Estimates from a network trained on simulations for possibly hypothetical materials (not first-principles results):

We ran ML-DFT-r2SCAN on the Pb_Sb–Sb_Pb double antisite in rosiaite-type PbSb$_{2}$O$_{6}$ (charge: 0) and found that its energy cost of swapping two nearby atoms is 3.28 eV.
When Y and Co on each other's sites in Y2Co3Al (R-3m) (charge: 0) is calculated with ML-DFT-r2SCAN, the energy cost of swapping two nearby atoms is 2.15 eV.
When Ge and Y on each other's sites in Y2GeO5 (C2/c) (charge: 0) is calculated with ML-DFT-r2SCAN, the energy cost of swapping two nearby atoms is 3.29 eV.
When Sn and Re on each other's sites in SnRe2O8 (P-3m1) (charge: 0) is calculated with ML-DFT-r2SCAN, the energy cost of swapping two nearby atoms is 3.67 eV.